Machine-learning estimates, not calculations

Calculations on Mg on C's site next to Ti on Si's site in 4H-SiC (P63mc) with ML-estimated hybrid DFT (HSE06) yield a binding energy (positive means attraction) for Mg<sub>C</sub><sup>2-</sup> + Ti<sub>Si</sub><sup>0</sup> -> (Mg<sub>C</sub>-Ti<sub>Si</sub>)<sup>2-</sup> of 0.64 eV.
Calculations on Ag on Si's site next to Sn on Si's site in beta-Si3N4 (P63/m) with estimated hybrid DFT (HSE06) yield a binding energy (positive means attraction) for neutral pair from neutral constituents of 0.17 eV.
With ML-hybrid DFT (HSE06), we obtain for P on Si's site next to interstitial Mn in diamond cubic Si (Fd-3m) a binding energy (positive means attraction) for neutral pair from neutral constituents of 0.38 eV.
With ML-predicted hybrid DFT (HSE06), we obtain for an oxygen–yttrium defect pair (O<sub>i</sub>–Y<sub>In</sub>) in bixbyite In<sub>2</sub>O<sub>3</sub> a binding energy (positive means attraction) for Y<sub>In</sub><sup>0</sup> + O<sub>i</sub><sup>2+</sup> -> (Y<sub>In</sub>-O<sub>i</sub>)<sup>2+</sup> of 0.44 eV.
Calculations on a hydrogen–tin defect pair (H<sub>i</sub>–Sn<sub>Al</sub>) in AlN with ML-predicted hybrid DFT (HSE06) yield a binding energy (positive means attraction) for E<sub>F</sub> = E<sub>v</sub> + E<sub>g</sub>/2 of 0.21 eV.
Calculations on a beryllium–scandium defect pair (Be<sub>i</sub>–Sc<sub>Zr</sub>) in HfZrO<sub>4</sub> (No. 7) (ordered alloy phase) with surrogate hybrid DFT (HSE06) yield a binding energy (positive means attraction) for Sc<sub>Zr</sub><sup>-</sup> + Be<sub>i</sub><sup>0</sup> -> (Sc<sub>Zr</sub>-Be<sub>i</sub>)<sup>-</sup> of 0.19 eV.
With surrogate hybrid DFT (HSE06), we obtain for an oxygen–lithium defect pair (O<sub>i</sub>–Li<sub>i</sub>) in α-quartz SiO<sub>2</sub> (No. 154) a binding energy (positive means attraction) for Li<sub>i</sub><sup>+</sup> + O<sub>i</sub><sup>0</sup> -> (Li<sub>i</sub>-O<sub>i</sub>)<sup>+</sup> of 0.24 eV.
With surrogate hybrid DFT (HSE06), we obtain for Be on B's site next to P on B's site in h-BN (P63/mmc) a binding energy (positive means attraction) for neutral pair from neutral constituents of 3.74 eV.
Calculations on a hydrogen–titanium defect pair (H<sub>i</sub>–Ti<sub>Sc</sub>) in cubic Sc<sub>2</sub>O<sub>3</sub> (No. 206) with estimated hybrid DFT (HSE06) yield a binding energy (positive means attraction) for Ti<sub>Sc</sub><sup>+</sup> + H<sub>i</sub><sup>+</sup> -> (Ti<sub>Sc</sub>-H<sub>i</sub>)<sup>2+</sup> of -0.1 eV.
Calculations on a nitrogen–lithium defect pair (N<sub>i</sub>–Li<sub>i</sub>) in GaN with ML-hybrid DFT (HSE06) yield a binding energy (positive means attraction) for p-type limit, E<sub>F</sub> = E<sub>v</sub> of -0.71 eV.
With estimated hybrid DFT (HSE06), we obtain for Sc on Hf's site next to Se on O's site in HfO2 (Pca21) a binding energy (positive means attraction) for Sc<sub>Hf</sub><sup>-</sup> + Se<sub>O</sub><sup>0</sup> -> (Sc<sub>Hf</sub>-Se<sub>O</sub>)<sup>-</sup> of 0.23 eV.
Calculations on a nickel–beryllium defect pair (Ni<sub>i</sub>–Be<sub>C</sub>) in diamond (C) with ML-hybrid DFT (HSE06) yield a binding energy (positive means attraction) for neutral pair from neutral constituents of 4.96 eV.
Calculations on a tantalum–sulfur defect pair (Ta<sub>Zr</sub>–S<sub>O</sub>) in monoclinic ZrO<sub>2</sub> with ML-hybrid DFT (HSE06) yield a binding energy (positive means attraction) for Fermi level at the host's own trapped hole's level of -1 eV.
With ML-estimated hybrid DFT (HSE06), we obtain for a sodium–magnesium defect pair (Na<sub>i</sub>–Mg<sub>W</sub>) in 2H-WSe<sub>2</sub> (No. 194) a binding energy (positive means attraction) for Mg<sub>W</sub><sup>2-</sup> + Na<sub>i</sub><sup>+</sup> -> (Mg<sub>W</sub>-Na<sub>i</sub>)<sup>-</sup> of 0.96 eV.
With ML-estimated hybrid DFT (HSE06), we obtain for a carbon–carbon defect pair (C<sub>O</sub>–C<sub>O</sub>) in argutite (GeO<sub>2</sub>) a binding energy (positive means attraction) for C<sub>O</sub><sup>2+</sup> + C<sub>O</sub><sup>2+</sup> -> (C<sub>O</sub>-C<sub>O</sub>)<sup>4+</sup> of 3.73 eV.
With ML-estimated hybrid DFT (HSE06), we obtain for a copper–carbon defect pair (Cu<sub>Zn</sub>–C<sub>O</sub>) in ZnO a binding energy (positive means attraction) for C<sub>O</sub><sup>-</sup> + Cu<sub>Zn</sub><sup>0</sup> -> (C<sub>O</sub>-Cu<sub>Zn</sub>)<sup>-</sup> of 0.69 eV.